Estimates from a network trained on simulations for known or invented materials (not calculations):

When Zn3Cu8Si (space group P1, triclinic) is calculated with ML-DFT-r2SCAN, the shear modulus is 46 GPa.